RbCaTl3Fe2F10 (C222); ML-r2SCAN meta-GGA (remark: without LO-TO splitting); highest zone-center phonon 463 cm⁻¹
amorphous Fe59Si41 oxide; ML-r2SCAN+rVV10 (remark: a learned potential made the glass); Young's modulus 72 GPa
C22H30MgO10 (P-1), neutral C vacancy, C-rich; ML-r2SCAN+rVV10; formation energy 0.2 eV
Cu2In3Sn (Pn-3m), (221)-oriented surface; ML-r2SCAN meta-GGA; work function 4.2 eV